# Surrogate-model predictions for known or invented materials (not simulated directly)

When the (130) surface of Yb3Cu4Ge4 [I4/m] is calculated with ML-RPBE, the DFT (RPBE) adsorption energy for C* is 3.07 eV.